Formula	Space group	Functional	Efficiency of an ideal solar cell 0.5 μm thick by direct absorption [%]
monoclinic C8H5ClN2O2	P2_1/c	ML-r²SCAN shifted to the HSE06 gap	2.3
monoclinic NaErSi2O6	C2/c	ML-r²SCAN shifted to the HSE06 gap+SOC	0.0
Rb2Sr(CO3)2	C2/m	ML-r²SCAN shifted to the HSE06 gap	0.0
monoclinic C5H9NOSe	P2_1/c	ML-r²SCAN+rVV10 shifted to the HSE06 gap	0.1
monoclinic K2SrMgCl6	P2_1/c	ML-r²SCAN+rVV10 shifted to the HSE06 gap	0.0
hexagonal RbAl4Tl3Te4S4	P-6m2	ML-r²SCAN+rVV10 shifted to the HSE06 gap	11.9
KHg2(SO4)2(OH)2	C2/m	ML-r²SCAN shifted to the HSE06 gap	6.8
triclinic C14H14SrN2O5	P-1	ML-r²SCAN+rVV10 shifted to the HSE06 gap	0.1
orthorhombic Sm2B5O9N	Pnn2	ML-r²SCAN shifted to the HSE06 gap	0.0
monoclinic SnCl4 (stannic chloride)	P2_1/c	ML-r²SCAN+rVV10 shifted to the HSE06 gap	0.0
monoclinic In4H12AgNS5	Cc	ML-r²SCAN+rVV10 shifted to the HSE06 gap	9.5
monoclinic B2Mo3O12	P2_1/m	ML-r²SCAN shifted to the HSE06 gap	0.1
trigonal FeTaVO6	P-31c	ML-r²SCAN+U shifted to the HSE06 gap	11.1
monoclinic Li2PuBr6	P2_1/c	ML-r²SCAN+rVV10 shifted to the HSE06 gap	17.1
triclinic Ce3Tl2Ag4As3Se12	P1	ML-r²SCAN+rVV10 shifted to the HSE06 gap	19.2
monoclinic AgSc(SiO3)2	C2/c	ML-r²SCAN shifted to the HSE06 gap	0.0